Machine-learning estimates, not calculations

- P63/mmc Nb2GaC(0001) on Fm-3m Ni(110): ML-r²SCAN+rVV10 work of separation 4.86 J/m²
- hexagonal NbAu₂(11-20)/rock-salt KI(110) junction: ML-r²SCAN+rVV10 (remark: this method failed a lab check: work of separation) work of separation 0.73 J/m²
- cubic MgAu(110)/rhombohedral TlSbTe₂(11-20) junction: ML-r²SCAN+rVV10 (remark: this method failed a lab check: work of separation) work of separation 0.82 J/m²
- zinc-blende ZnTe(111)B/hexagonal SrIn₂P₂(0001) junction: ML-r²SCAN+rVV10 work of separation 1.01 J/m²
- P-3m1 TiTe2(0001) on Fd-3m C(111): ML-r²SCAN+rVV10 (remark: this method failed a lab check: work of separation) work of separation 1.29 J/m²
- P63/mmc AuSn(0001) on Fm-3m HoTe(100): ML-r²SCAN+rVV10 work of separation 1.61 J/m²
- Cd(0001) on MgCO3(10−14) (calcite structure): ML-r²SCAN+rVV10 (remark: this method failed a lab check: a work of adhesion's change between two substrates) work of separation 0.36 J/m²
- cubic HoTl(111)/hexagonal Zn(0001) junction: ML-r²SCAN+rVV10 work of separation 1.81 J/m²
- tetragonal Mn₂Au(001)/hexagonal WC(10-11) junction: ML-r²SCAN+rVV10 work of separation 4 J/m²
- Tl(0001)–ε-TaN-structured TaN(10−11) interface: ML-r²SCAN+rVV10 (remark: this method has passed no lab check, and failed one on pairs that react) work of separation 1.39 J/m²
- CsCl-type SmRh(110)/rhombohedral KErTe₂(10-14) junction: ML-r²SCAN+rVV10 (remark: this method failed a lab check: work of separation) work of separation 1.15 J/m²
- body-centered tetragonal In(001)/TaN(10-10) (P-6m2) junction: ML-r²SCAN+rVV10 work of separation 1.1 J/m²
- monoclinic Co₂Al₉(101)/1T'-MoTe₂(001) junction: ML-r²SCAN+rVV10 work of separation 1.22 J/m²
- cubic ScSb(100)/cubic ScN(100) junction: ML-r²SCAN+rVV10 (remark: this method failed a lab check: work of separation) work of separation 0.78 J/m²
- CsCl-type PrHg(110)/tetragonal CuGaS₂(110) junction: ML-r²SCAN+rVV10 (remark: this method failed a lab check: work of separation) work of separation 1.81 J/m²
- orthorhombic CaAg(010)/hexagonal Ti(10-11) junction: ML-r²SCAN+rVV10 work of separation 1.99 J/m²